Estimates for ideal, clean interfaces

ML-predicted r²SCAN+rVV10 gives Pbcn W2C(010) on Fd-3m Ti2C(111) a separation work of 5.4 J/m².
ML-predicted r²SCAN+rVV10 predicts that P6/mmm HfB2(11-20) on I4/mmm MoSi2(101) has a separation work of 3.72 J/m².
ML-predicted r²SCAN+rVV10 gives Cr(100) grown on Nb(100) a separation work of 3.44 J/m².
ML-predicted r²SCAN+rVV10 predicts that Cs2S3(110) grown on SnO2(110) has a separation work of 0.64 J/m².
ML-predicted r²SCAN+rVV10 gives TiGe2(001) grown on Nb(110) a separation work of 4.05 J/m².
ML-predicted r²SCAN+rVV10 predicts that Li(110) on top of aluminium diboride-structured YB2(10−11) (remark: this method has passed no lab check, and failed one on pairs that react) has an ideal work of separation (W_sep) of 1.69 J/m².
ML-predicted r²SCAN+rVV10 predicts that Tl(0001) on top of C-terminated tungsten carbide-structured WC(0001) (remark: this method has passed no lab check, and failed one on pairs that react) has an ideal work of separation (W_sep) of 2.02 J/m².
ML-predicted r²SCAN+rVV10 predicts that CoAl(110) grown on Ge(111) (remark: this method failed a lab check: work of separation) has a separation work of 2.41 J/m².
ML-predicted r²SCAN+rVV10 gives Fm-3m ZrN(100) on P-3m1 SrMg2Sb2(0001) (remark: this method failed a lab check: work of separation) a separation work of 1.01 J/m².
ML-predicted r²SCAN+rVV10 gives LaCuOSe(101) grown on RuGa2(111) a separation work of 1.13 J/m².
ML-predicted r²SCAN+rVV10 predicts that Ni2B(211) grown on Nb3Pt(100) has a separation work of 4.55 J/m².
ML-predicted r²SCAN+rVV10 predicts that Mo(110) on top of CrB-structured VB(111) (remark: this method has passed no lab check, and failed one on pairs that react) has an ideal work of separation (W_sep) of 5.2 J/m².